Rough figures, taken from calculations and perturbed at random.

At the approximate DFT-r2SCAN level, the migration barrier within the (0 0 1) plane for Sn$_\text{i}$ diffusion in zinc oxide (ZnO) (charge state +4) (remark: r2SCAN's barrier changed by +0.32 eV from the smaller supercell to the larger, so it may not be converged in the cell's size; In r2SCAN another form that isn't compact lies up to 0.3 eV below the one that the barrier counts from) is 1.0 eV.
In approximate DFT-HSE06, the migration barrier within the (1 0 0) plane associated with La$_\text{i}$ diffusion in orthorhombic yttrium fluoride (charge state +3) (remark: In r2SCAN a form with the displaced host atom further from the guest, or the host further rearranged, lies up to 0.4 eV below the lowest compact form) is 1.80 eV.
For reference, the approximate DFT-r2SCAN E$_m$ (3D) for diffusion of the As$_\text{P}$-V$_\text{P}$ complex in gallium phosphide (GaP) (charge state +1) is about 3.13 eV.
Based on approximate DFT-r2SCAN, the E$_m$ (3D) for Ga migration by the vacancy mechanism in Ge (Fd-3m, diamond-cubic, on Ge's site, paired with a vacancy of Ge, charge -2, unpaired electrons: 1) (remark: The final single points moved r2SCAN's barrier by -0.14 eV, so it depends on the k-points, or on which electronic state a run finds; At the lowest form or the saddle a carrier is only weakly bound, and spreads over much of the supercell; The program warned of excitonic_instability at the lowest form or on the highest hop, so an electronic state may not be the lowest) is estimated at about 0.7 eV.
Note that the approximate DFT-HSE06 migration barrier within the (0 0 1) plane for Li$_\text{i}$ diffusion in hexagonal boron nitride (charge state +1) is 0.30 eV.
For diffusion of the As$_\text{N}$-V$_\text{N}$ complex in orthorhombic disilicon dinitride oxide (charge state +1) (remark: The program warned of excitonic_instability at the lowest form or on the highest hop, so an electronic state may not be the lowest; At the highest saddle the closed shell isn't the lowest electronic state), the approximate DFT-HSE06 migration energy barrier along the [0 0 1] direction is 4.71 eV.
What does approximate DFT-HSE06 give for the migration barrier within the (0 0 1) plane of Br migration by the interstitial mechanism in La2O3 (P-3m1, hexagonal, charge -1)? about 1.14 eV.
Method: approximate DFT-r2SCAN; property: migration barrier within the (0 0 1) plane; structure: diffusion of the Ni$_\text{Ti}$-V$_\text{Ti}$ complex in hcp titanium; value: 0.98 eV.
